ML estimates

We ran ML-r²SCAN on silicon nitride (Si3N4) (Fd-3m, no. 227) and found that its average longitudinal optical (LO) phonon energy is 124.5 meV.